# Values estimated by a neural network for real and hypothetical materials (not simulated directly)

KNpF5 (No. 15), point defect V_K; ML-r²SCAN with HSE06 band edges (remark: further charges may be stable); transition level above valence band (0/-1) 1.73 eV
BaPdO3 (Cmcm); ML-r2SCAN; electronic permittivity by r2SCAN 7.16
Ga0.71Y0.23Ta0.06O0.967N0.395 glass; ML-r2SCAN (remark: a learned potential made the glass); formation energy -2.10 eV/atom
BaMgTe2O6 (No. 63), point defect Cl_O; ML-r²SCAN with HSE06 band edges (remark: further charges may be stable); transition level above valence band (0/-1) 3.07 eV